Surrogate-model predictions

{"compound": "diamond-cubic Ge", "system": "complex of a B_Ge substitution and a N interstitial", "method": "surrogate HSE06", "binding energy (positive if they attract) (between neutral defects) [eV]": 1.34}